Please note that all values here are machine-learned estimates of the indicated method's results, not actual calculations or measurements. Some random noise has been added.

For a system consisting of the Al(001)/TiSi2(001) (C49 structure) interface with 3.2 atoms/nm² of Zr (remark: this method has passed no lab check, and failed one on pairs that react), the ML-estimated r2SCAN+rVV10 relaxed separation energy per unit area is 2.84 J/m2.
Question: For a film of Os(0001) on δ-MoN-type MoN(10-10) with O impurities at 1.2e15 cm⁻² at the interface (remark: this method has passed no lab check, and failed one on pairs that react), what is the relaxed work of separation in ML-estimated r2SCAN+rVV10? Answer: 1.72 J/m2.
With exchange and correlation described by ML-estimated HSE06, the defect-pair binding energy (all species neutral, positive for attraction) for Bi occupying one Ge site next to one Cr atom in place of a host Ge atom in germanium is 1.57 eV.
If ML-estimated HSE06 is used for a single Fe atom replacing Al adjacent to one Fe atom in an interstitial position in AlN, the resulting pair stabilization energy (energy saved by combining two neutral defects into a neutral complex) is 1.2 eV.
Based on ML-estimated r2SCAN, the segregation energy per dopant atom for Zn substituting for Si at the interface of ErSi (CrB type) on SiGe(001) (remark: an idealized interface) is estimated at -1.3 eV.
With exchange and correlation described by ML-estimated r2SCAN, the relaxed interfacial work of separation for Pt3Sn(111) in contact with S-ended 211 MAX-type Ti2SC(0001) across an interface containing a sheet density of 8.7e14 Mn atoms per cm² (remark: not checked against measurements) is about 2.4 J/m².
The entry for the C_Si substitutional defect at the Si(001) face beneath a layer of amorphous SiO2 (remark: an idealized interface; a learned potential made the glass) records the ML-estimated r2SCAN segregation energy as -1.2 eV.
Estimated complex binding energy (sum of the two neutral formation energies minus that of the neutral pair) for zinc-blende GaP containing Zn at a site normally held by Ga and F at a site normally held by P as nearest neighbours (ML-estimated HSE06): 2.4 eV.
